A fitted model's guesses.

According to an ML model of a dielectric-dependent hybrid+SOC, a KTaO₃/LaScₓY₁₋ₓO₃ (x = 0.25) heterostructure grown on LaScO₃(001) (remark: this method failed a lab check) has a VBO (KTaO₃ − LaSc₀.₂₅Y₀.₇₅O₃) of 0.13 eV.